Machine-learning estimates, not calculations

| crystal | theory | remark | result |
|---|---|---|---|
| hexagonal Cr2AlC(0001) on top of palmierite-type Sr3V2O8(0001) | ML-predicted r2SCAN+rVV10 | this method failed a lab check: work of separation | ideal work of separation (W_sep) 0.57 J/m² |
| Ti(0001) on Pd-ended PdCoO2(0001) (delafossite structure) | ML-predicted r2SCAN+rVV10 | this method has passed no lab check, and failed one on pairs that react | separation work 6.63 J/m² |
| C2/m NiPS3(001) on Pnnm OsP2(001) | ML-predicted r2SCAN+rVV10 | - | ideal work of separation (W_sep) 0.87 J/m² |
| tetragonal Ta2Ni(211) on top of orthorhombic SrSn(010) | ML-predicted r2SCAN+rVV10 | - | ideal work of separation (W_sep) 1.72 J/m² |
| orthorhombic ScGe(001) on top of fluorite CaF2(111) | ML-predicted r2SCAN+rVV10 | this method failed a lab check: work of separation | ideal work of separation (W_sep) 0.74 J/m² |
| hexagonal SrPd5(10-10) on top of tetragonal YSi2(001) | ML-predicted r2SCAN+rVV10 | - | ideal work of separation (W_sep) 4.06 J/m² |
| orthorhombic Sr2Nb2O7(010) on top of ferroelectric orthorhombic HfO2(110) | ML-predicted r2SCAN+rVV10 | - | ideal work of separation (W_sep) 1.5 J/m² |
| tetragonal Ti5Si4(100) on top of 1T-PtTe2(0001) | ML-predicted r2SCAN+rVV10 | - | ideal work of separation (W_sep) 1.81 J/m² |
| hexagonal MoC(10-10) on top of fcc Pb(111) | ML-predicted r2SCAN+rVV10 | - | ideal work of separation (W_sep) 1.84 J/m² |
| CsCl-type NdHg(110) on top of rhombohedral LaCuO3(01-12) | ML-predicted r2SCAN+rVV10 | - | ideal work of separation (W_sep) 5.41 J/m² |
| Hf(0001) on Ta2C(01−12) (anti-CdI2 structure) | ML-predicted r2SCAN+rVV10 | this method has passed no lab check, and failed one on pairs that react | separation work 4.01 J/m² |
| tetragonal Y2BiO2(103) on top of orthorhombic InS(010) | ML-predicted r2SCAN+rVV10 | this method failed a lab check: work of separation | ideal work of separation (W_sep) 1.32 J/m² |
| hexagonal Si3N4(0001) on top of hexagonal MgTe(10-10) | ML-predicted r2SCAN+rVV10 | - | ideal work of separation (W_sep) 1.62 J/m² |
| Fm-3m LaSb(100) on Pm-3m SrTiO3(110) | ML-predicted r2SCAN+rVV10 | this method failed a lab check: work of separation | ideal work of separation (W_sep) 1.04 J/m² |
| Fm-3m Rb2TeCl6(100) on Pnma SrY2O4(001) | ML-predicted r2SCAN+rVV10 | - | ideal work of separation (W_sep) 0.42 J/m² |
| hexagonal MnSb(10-10) on top of cubic NaCl(100) | ML-predicted r2SCAN+rVV10 | this method failed a lab check: work of separation | ideal work of separation (W_sep) 0.21 J/m² |
| tetragonal Mo3B2(100) on top of monoclinic Pt6Si5(001) | ML-predicted r2SCAN+rVV10 | - | ideal work of separation (W_sep) 3.98 J/m² |
| I4/mmm MoSi2(101) on Pm-3n W(110) | ML-predicted r2SCAN+rVV10 | - | ideal work of separation (W_sep) 4.76 J/m² |
| rhombohedral ZnTiO3(0001) on top of zinc-blende ZnTe(110) | ML-predicted r2SCAN+rVV10 | - | ideal work of separation (W_sep) 0.45 J/m² |
| rhombohedral Zr3O(0001) on top of cubic NiMnSb(111) | ML-predicted r2SCAN+rVV10 | - | ideal work of separation (W_sep) 3.36 J/m² |
| hcp Lu(10-10) on top of tetragonal ZrO2(100) | ML-predicted r2SCAN+rVV10 | this method failed a lab check: work of separation | ideal work of separation (W_sep) 2.81 J/m² |
| tetragonal Mo5Si3(100) on top of cubic LaPb3(100) | ML-predicted r2SCAN+rVV10 | - | ideal work of separation (W_sep) 2.51 J/m² |
| cubic Ag3PO4(110) on top of tetragonal BaHfN2(001) | ML-predicted r2SCAN+rVV10 | - | ideal work of separation (W_sep) 1.54 J/m² |
| P42/mnm MoO2(101) on P-62m Pd2Ge(11-21) | ML-predicted r2SCAN+rVV10 | - | ideal work of separation (W_sep) 1.79 J/m² |
| hexagonal AuSn(0001) on top of cubic FeNi3(111) | ML-predicted r2SCAN+rVV10 | - | ideal work of separation (W_sep) 2.76 J/m² |
| P212121 BaGeO3(001) on I4/mcm KInTe2(211) | ML-predicted r2SCAN+rVV10 | - | ideal work of separation (W_sep) 0.61 J/m² |
| P63/mmc Ti2GaC(0001) on P63/mmc LiO(10-12) | ML-predicted r2SCAN+rVV10 | this method failed a lab check: work of separation | ideal work of separation (W_sep) 9.1 J/m² |
| rhombohedral KErS2(0001) on top of rhombohedral SrCN2(11-20) | ML-predicted r2SCAN+rVV10 | - | ideal work of separation (W_sep) 0.32 J/m² |
| antifluorite Ir2P(110) on top of trigonal MgBr2(0001) | ML-predicted r2SCAN+rVV10 | this method failed a lab check: work of separation | ideal work of separation (W_sep) 0.28 J/m² |
| B2 TiTc(100) on top of orthorhombic PtGeSe(100) | ML-predicted r2SCAN+rVV10 | this method failed a lab check: work of separation | ideal work of separation (W_sep) 3.18 J/m² |
| wurtzite-derived Zn2PN3(100) on top of α-ThSiO4(110) | ML-predicted r2SCAN+rVV10 | - | ideal work of separation (W_sep) 0.82 J/m² |
| cubic LaMg(110) on top of hexagonal LaCu2(10-11) | ML-predicted r2SCAN+rVV10 | - | ideal work of separation (W_sep) 1.83 J/m² |